Estimates, from a fitted model

Columns: ML-estimated highest optical phonon frequency [cm⁻¹]; ML-estimated Debye temperature [kelvins]
ZrLa2Sb2GaIr2: 240 235
HfBaH9 (space group P63/mmc, no. 194): 1900 315
In12Al4Ce: 240 189